Surrogate-model predictions

crystal  functional  remark  work of separation [J/m²]
SrRuO₃(100) [Pnma] on TiAl(001) [P4/mmm]  ML-predicted r²SCAN+rVV10  -  4.29
Ti₂C(100) [Fd3̄m] on LiZn(100) [Fd3̄m]  ML-predicted r²SCAN+rVV10  -  2.61
Im-3m Ta(100) on Fm-3m PtSn2(110)  ML-predicted r²SCAN+rVV10  -  2.98
Ni₅Ge₃(110) [C2] on Li₂O(111) [Fm3̄m]  ML-predicted r²SCAN+rVV10  this method failed a lab check: work of separation  1.02
MoO₂(100) [P4₂/mnm] on BaSnF₆(011̄2) [R3̄]  ML-predicted r²SCAN+rVV10  this method failed a lab check: work of separation  0.66
Ti₂GaC(0001) [P6₃/mmc] on SrPd₅(0001) [P6/mmm]  ML-predicted r²SCAN+rVV10  -  5.34
TiSi₂(010) [Fddd] on CdS(100) [F4̄3m]  ML-predicted r²SCAN+rVV10  this method failed a lab check: work of separation  1.35
ZrTe(101̄0) [P6̄m2] on Nb₂B₃(111) [Cmcm]  ML-predicted r²SCAN+rVV10  -  1.08
Sr-terminated SrZrO₃(101) (orthorhombic perovskite type)/Y(0001) interface  ML-predicted r²SCAN+rVV10  this method failed a lab check: a work of adhesion's change between two substrates  1.42
ZrS(001) [P4/nmm] on ScS(100) [Fm3̄m]  ML-predicted r²SCAN+rVV10  -  1.2
RuAl(110) on KBr(110) (rock salt structure)  ML-predicted r²SCAN+rVV10  this method failed a lab check: a work of adhesion's change between two substrates  0.51
TbZn(110) [Pm3̄m] on Pd₃Sn(111) [Pm3̄m]  ML-predicted r²SCAN+rVV10  -  2.85
CoGa(110) [Pm3̄m] on LaBi(100) [Fm3̄m]  ML-predicted r²SCAN+rVV10  -  1.44
RuO₂(100) (rutile type)/Bi(0001) interface  ML-predicted r²SCAN+rVV10  this method has passed no lab check, and failed one on pairs that react  0.76
LaZn(111) [Pm3̄m] on Li₂AgSb(110) [F4̄3m]  ML-predicted r²SCAN+rVV10  this method failed a lab check: work of separation  1.43
Zr₂InN(0001) [P6₃/mmc] on Sb₂Te(0001) [P3̄m1]  ML-predicted r²SCAN+rVV10  -  2.13
ZrGe₂(021) [Cmcm] on Cu₃TaS₄(110) [P4̄3m]  ML-predicted r²SCAN+rVV10  this method failed a lab check: work of separation  0.85
Y₂C(0001) [R3̄m] on ZrS₂(0001) [P3̄m1]  ML-predicted r²SCAN+rVV10  this method failed a lab check: work of separation  3.05
AgAlS₂(110) [I4̄2d] on HfS₂(0001) [P3̄m1]  ML-predicted r²SCAN+rVV10  -  0.21
Nb-terminated Nb₂AlC(0001) (211 MAX type)/Sr(111) interface  ML-predicted r²SCAN+rVV10  this method has passed no lab check, and failed one on pairs that react  2.08
P213 CoSi(100) on P213 FeSi(100)  ML-predicted r²SCAN+rVV10  this method failed a lab check: work of separation  4.1
CrB(010) [Cmcm] on Rb₂Se(110) [Fm3̄m]  ML-predicted r²SCAN+rVV10  this method failed a lab check: work of separation  0.85
CuInSe₂(110) [I4̄2d] on LiAlSi(110) [F4̄3m]  ML-predicted r²SCAN+rVV10  -  1.54
Fm-3m Ir2P(111) on Fm-3m KBr(100)  ML-predicted r²SCAN+rVV10  this method failed a lab check: work of separation  0.44